Crystal  Space group  Case  Method  Remark  Result
junction between Cd₀.₃₇₅Mg₀.₆₂₅Se₀.₀₆₂₅Te₀.₉₃₇₅ and HgₓZn₁₋ₓTe (x = 0.6875), coherently strained to (001)-oriented CdTe  -  -  ML-HSE06 + SOC  this method failed a lab check  barrier height for holes going from Cd₀.₃₇₅Mg₀.₆₂₅Se₀.₀₆₂₅Te₀.₉₃₇₅ to Hg₀.₆₈₇₅Zn₀.₃₁₂₅Te -0.78 eV
C₁₆H₃₀Ga₂  #2  -  ML-r²SCAN+rVV10  -  effective hole mass 5.9 mₑ
Na₃Ca₂PaO₆  #12  interstitial Pa (Paᵢ) diffusion, ion charge: 2, path: the easiest  ML-r²SCAN on a learned potential's paths  -  activation energy for migration 2.06 eV
YbAuPt  #62  -  ML-DFT (r2SCAN)  -  heat of formation -0.96 eV per atom
Ag₂SiSe₃  #14  In atom occupying a Si lattice site (In_{Si})  ML-r²SCAN with HSE06 band edges  further charges may be stable  trap level E_t − E_v (0/-) 0.22 eV
ordered Sn₀.₅Ge₀.₅O₂  #65  Ge self-interstitial (Geᵢ), Δμ at the growth limit of lowest defect ΔH_f  ML-r²SCAN with HSE06 band edges  further charges may be stable  energy of defect formation with the Fermi level at the gap centre 0.11 eV
AlN(000-1) with a Zr₂Cu overlayer  -  -  ML-r²SCAN with HSE06 band edges  this method failed a lab check  φ_Bn 1.18 eV
Fr₄XeCl₂OF₃  #55  -  ML-hybrid DFT (HSE06)  -  predicted band gap 3.29 eV
ML PdSe₂/Cd(0001) interface  -  -  ML-r²SCAN+rVV10  -  unrelaxed interfacial cleavage energy 0.52 J/m²
KNaTiF₆  #216  -  ML-DFT (r2SCAN)  -  effective hole mass 10.3 mₑ
rock salt-structured LiF(110)/CuPd(110) interface  -  -  ML-r²SCAN+rVV10 with HSE06 band edges  -  φ_Bn 6.25 eV
Pb₂Sb₃O₉Cl  #147  -  ML-r²SCAN+rVV10  -  bulk modulus B 56 GPa
amorphous Si43P36Ti21 oxide  -  -  ML-r²SCAN with HSE06's shift  a learned potential made the glass; this method failed a lab check  predicted Tauc optical gap 4.45 eV
CsNaSiF6  P312  N on Na's site, in the growth that favours it most  ML-r²SCAN with HSE06 band edges  further charges may be stable  energy of defect formation with the Fermi level at the gap centre 3.74 eV
Ge₂Sb₂Te₅(0001) [P-3m1] on top of ZnMg₂As₂(0001) [P-3m1]  -  -  ML-r²SCAN+rVV10 with HSE06 band edges  -  barrier height for holes going from Ge₂Sb₂Te₅ to ZnMg₂As₂ -0.39 eV
La₂ORu₄Ga₃  #115  -  ML-hybrid DFT (HSE06)  -  predicted band gap 0.00 eV
O-terminated diamond(111) with a LaB₆ overlayer  -  -  ML-r²SCAN with HSE06 band edges  this method failed a lab check  φ_Bn 2.78 eV
MgPt  #123  -  ML-DFT (r2SCAN)  without LO-TO splitting  highest phonon wavenumber at q = 0 (without LO–TO splitting) 270 1/cm
SiGe(100) with an YAg overlayer  -  -  ML-DFT (r2SCAN)  -  interfacial energy σ -0.83 J/m²
Hg₂GeTe₄  #82  -  ML-hybrid DFT (HSE06)  -  predicted band gap 0.81 eV
Zr₅GaBi  #174  -  ML-DFT (r2SCAN)  -  free-carrier plasma frequency 2.22 eV
HfMg₇Ta₁₄O₄₄  #79  -  ML-HSE06, on the structure from r²SCANh  -  high-frequency dielectric constant (HSE06) 4.18
Ba5Ga7  R3m  -  ML-DFT (r2SCAN)  -  free-carrier plasma frequency 2.02 eV
CaPd4Al  P4/mmm  -  ML-DFT (r2SCAN)  -  predicted band gap 0.00 eV